- YIr on Ga2AsSb(001): ML-r2SCAN with HSE06 band edges (remark: this method failed a lab check) electron injection barrier -0.15 eV
- TiIr on top of F-terminated diamond (111): ML-r2SCAN with HSE06 band edges (remark: this method failed a lab check) electron injection barrier 0.65 eV
- ZrBi on top of ZnS (001): ML-r2SCAN with HSE06 band edges (remark: this method failed a lab check) electron injection barrier 0.90 eV
- ZrVSi on c-BN(110): ML-r2SCAN with HSE06 band edges (remark: this method failed a lab check) electron injection barrier 2.97 eV
- FeCo2Si on top of AlGaN2 (000-1): ML-r2SCAN with HSE06 band edges (remark: this method failed a lab check) electron injection barrier 1.68 eV
- Ir3Sn on GaP(001): ML-r2SCAN with HSE06 band edges (remark: this method failed a lab check) electron injection barrier 1.23 eV
- TaB2 on top of Ge (100): ML-r2SCAN with HSE06 band edges (remark: this method failed a lab check) electron injection barrier 0.59 eV
- AuCu3 on top of β-Ga2O3 (010): ML-r2SCAN with HSE06 band edges (remark: this method failed a lab check) electron injection barrier 1.26 eV